Approximate values: calculated results with some random noise added.

This section concerns a Zr3In contact to 6H-SiC (0001) (remark: this method failed its lab check), whose p-type SBH in approximate r2SCAN with HSE06 band edges is 2.24 eV.
The value we adopt for the approximate r2SCAN with HSE06 band edges p-type SBH of a ZrGe2 contact to InGaP2 (110) (remark: this method failed a lab check: a barrier's change between two contacts on one III–V crystal; this method failed a lab check: a barrier's change between two nitrides or other such compounds on Si or Ge) is about 0.91 eV.
For a TiPt3 contact to AlGaAs2 (110) (remark: this method failed its lab check), approximate r2SCAN with HSE06 band edges gives the p-type SBH as 1.22 eV.
With approximate r2SCAN with HSE06 band edges, the p-type SBH for a WSi2 contact to BeTe (001) (remark: this method failed a lab check: a barrier's change between two contacts on one III–V crystal; this method failed a lab check: a barrier's change between two nitrides or other such compounds on Si or Ge) is about 0.5 eV.
If you need the valence band discontinuity (barrier for holes) for amorphous Si3N4 on top of ML WS2 (remark: a learned potential made the glass; this method failed its lab check), approximate r2SCAN with hybrid band edges gives 1.62 eV.
The entry for a CoSi contact to diamond (110) (remark: this method failed its lab check) records the approximate r2SCAN with HSE06 band edges p-type SBH as 1.0 eV.
Approximate r2SCAN+rVV10 with HSE06 band edges predicts the p-type SBH for Hf (10-11) on MgAl2O4 (110) (remark: this method failed a lab check: a barrier's change between two metals on one substrate) to be 5.5 eV.
As for a PtGe contact to c-BN (001) (remark: this method failed its lab check), the p-type SBH with approximate r2SCAN with HSE06 band edges comes out at 2.20 eV.
